Rough figures, taken from calculations and perturbed at random

Within approximate r2SCAN, the W interstitial in charge state 0 in SiC (space group P63mc) (4H) is found to have a migration energy (within the (0 0 1) plane) of 2.64 eV.
Ag_i [+1] in GeO2 (α-quartz) was studied in approximate r2SCAN, where its migration barrier (along [0 0 1]) equals 0.35 eV.
A complex of substitutional lithium on the gallium sublattice and a lithium atom at an interstitial site in wurtzite GaN was studied in approximate HSE06, where its location of ε(0/-1) above the valence band edge equals 0.72 eV.
The Ga_Zr-Ti_Zr pair in monoclinic ZrO2 was studied in approximate HSE06, where its (-1/-2) level measured from the valence band maximum equals 3.72 eV.
Within approximate HSE06, F on O's site next to a vacancy of Al in α-Al2O3 (remark: v_Al can rearrange into a lower defect) is found to have a pair binding energy at total charge -1 of 1.89 eV.
Within approximate HSE06, the Mg_Hf-Si_Hf pair in Hf0.5Zr0.5O2 in hafnia's polar orthorhombic form, with Hf and Zr in alternate (001) planes (remark: some electrons of Mg_Hf–Si_Hf(-4) may be the host's own; Mg_Hf–Si_Hf(-4) may not be converged) is found to have a -2/-4 level, VBM-referenced of 5.21 eV.
Within approximate HSE06, one H atom in an interstitial position and a single Sn atom replacing Hf on neighbouring sites in baddeleyite-type HfO2 is found to have a E(-1/-3) − E_VBM of 4.75 eV.
Within approximate HSE06, migration of interstitial Zr in SiO2 (space group P3221) (α-quartz, charge +2, unpaired electrons: 2) is found to have an energy barrier for diffusion (excluding formation) (along [0 0 1]) of 0.08 eV.
Within approximate HSE06, the nearest-neighbour pair of substitutional Sb on the Si site and substitutional Sn on the Si site in silicon is found to have a neutral binding energy of 0.16 eV.